Output of a DFT surrogate for real and hypothetical materials.

With ML-r2SCAN+rVV10, we obtain for Si0.22Se0.48S0.3 glass (remark: a learned potential made the glass) a formation energy of -0.32 eV/atom.
Calculations on In0.47Zn0.43W0.1O1.435 glass with ML-r2SCAN+rVV10 (remark: a learned potential made the glass) yield a formation energy of -1.78 eV/atom.
Calculations on amorphous Mg16Ag34S40Se10 with ML-r2SCAN+rVV10 (remark: a learned potential made the glass) yield a formation energy of -0.49 eV/atom.
Calculations on amorphous Hf74La18Zr8 oxide with ML-r2SCAN+rVV10 (remark: a learned potential made the glass) yield a formation energy of -3.76 eV/atom.
With ML-r2SCAN+rVV10, we obtain for In0.52Zn0.19Sn0.19Hf0.1O1.55 glass (remark: a learned potential made the glass) a formation energy of -1.97 eV/atom.
With ML-r2SCAN+rVV10, we obtain for amorphous Si58Mg24La12Zr6 oxide (remark: a learned potential made the glass) a formation energy of -3.13 eV/atom.
With ML-r2SCAN+rVV10, we obtain for Si0.15Te0.1Se0.75 glass (remark: a learned potential made the glass) a formation energy of -0.14 eV/atom.
With ML-r2SCAN+rVV10, we obtain for amorphous Al20Se50Ti30 (remark: a learned potential made the glass) a formation energy of -1.00 eV/atom.
With ML-r2SCAN+rVV10, we obtain for Na0.41Ti0.3Ba0.29O1.095 glass (remark: a learned potential made the glass) a formation energy of -2.87 eV/atom.
Calculations on Ge-H glass (7 at.% H, balance Ge, 2.207 g/cc) with ML-r2SCAN+rVV10 (remark: a learned potential made the glass) yield a formation energy of 0.32 eV/atom.
Calculations on amorphous Si53Al26Y21 oxynitride with 38% N with ML-r2SCAN+rVV10 (remark: a learned potential made the glass) yield a formation energy of -2.46 eV/atom.
Calculations on Ti0.59Ta0.29Ba0.12O2.025 glass with ML-r2SCAN+rVV10 (remark: a learned potential made the glass) yield a formation energy of -3.25 eV/atom.
With ML-r2SCAN+rVV10, we obtain for HfSiAlOxNy glass (Hf:Si:Al = 51:31:18, O:N = 51:49) (remark: a learned potential made the glass) a formation energy of -2.39 eV/atom.
Calculations on amorphous Ni50B50 oxide with ML-r2SCAN+rVV10 (remark: a learned potential made the glass) yield a formation energy of -2.10 eV/atom.
With ML-r2SCAN+rVV10, we obtain for Al0.74La0.15Ba0.11O1.445 glass (remark: a learned potential made the glass) a formation energy of -3.33 eV/atom.
Calculations on Sc0.11Se0.65S0.24 glass with ML-r2SCAN+rVV10 (remark: a learned potential made the glass) yield a formation energy of -0.23 eV/atom.